Estimates for ideal, clean interfaces

ML-estimated r2SCAN+rVV10 predicts that HgF2(111) (Fm-3m)/CaF2(111) (Fm-3m) has a separation work of 1.05 J/m². ML-estimated r2SCAN+rVV10 gives Ag2SiS3(001) (P21/c)/Sr4As2O(001) (I4/mmm) a separation work of 0.92 J/m². ML-estimated r2SCAN+rVV10 gives HoRh(100) (Pm-3m)/Ba4As2O(101) (I4/mmm) (remark: this method failed a lab check: work of separation) a separation work of 1.72 J/m². ML-estimated r2SCAN+rVV10 predicts that Ta(110) (Im-3m)/Y2Si2O7(010) (C2/m) (remark: this method failed a lab check: work of separation) has a separation work of 1.39 J/m².